Task: estimate the ML-r2SCAN result for amorphous Si49Sr47Ti4 oxynitride with 13% N (remark: a learned potential made the glass).
Answer: formation energy -2.91 eV/atom

Q: What does ML-r2SCAN+D3 give for amorphous As₆₇Ge₃₃ (remark: a learned potential made the glass)?
A: The formation energy is -0.03 eV/atom.